Calculated results with some random noise added

| formula | space group | system | method | remark | result |
|---|---|---|---|---|---|
| InGaZnO4 | P2/m | complex of a Si_Ga substitution and a zinc atom occupying a gallium site, an ordered alloy | approximate HSE06 | - | CBM-referenced depth of ε(+1/0) 2.27 eV |
| Hf0.5Zr0.5O2 in hafnia's polar orthorhombic form, with Hf and Zr in alternate (001) planes | - | 1NN complex of La at a site normally held by Hf with a single La atom replacing Hf | approximate HSE06 | the host may rearrange around La_Hf–La_Hf(0); La_Hf–La_Hf(-2) can rearrange into a lower defect; La_Hf–La_Hf can rearrange into a lower defect | distance of the 0/-2 level below the conduction band 4.61 eV |
| beta-Si3N4 | P63/m | V_Si-O_i complex | approximate HSE06 | v_Si–O_i(-2) can rearrange into a lower defect; v_Si–O_i can rearrange into a lower defect | charge transition level (-2/-3) below the conduction band minimum 2.82 eV |
| zinc-blende ZnS | F-43m | Cl on S's site next to interstitial H | approximate HSE06 | Cl_S–H_i(+2) is lower with its parts further apart | +2/0 transition level relative to the CBM (downward) 1.83 eV |
| diamond cubic Si | - | Mn_i interstitial | approximate HSE06 | - | ε(+2/+1) measured down from the conduction band edge 1.01 eV |
| wurtzite AlN | P63mc | 1NN complex of the Ga-on-Al substitution with the N vacancy | approximate HSE06 | at or just beyond a band edge in HSE06 | transition level below conduction band (-2/-3) -0.28 eV |
| wurtzite ZnO | P63mc | Ag substituting for Zn next to substitutional Cl on the O sublattice | approximate HSE06 | - | +1/0 transition level relative to the CBM (downward) 1.38 eV |